# Values estimated by a neural network (not calculations)

formula & space group & case & functional & ionization energy [eV] \\
\hline
Y2S3 & Pnma & (013) surface & ML-DFT-r2SCAN & 5.81 \\
Na3Mo3O9(AsO4) & P-1 & (01-1) surface & ML-DFT-r2SCAN & 7.19 \\
(010) Cu1 Ga1 Ni1 S3 surface & C222_1, #20 & - & ML-r²SCAN+rVV10 & 5.48 \\
(-212) C24H20O2Ti8Se16 surface & P-1, #2 & - & ML-r²SCAN+rVV10 & 5.27 \\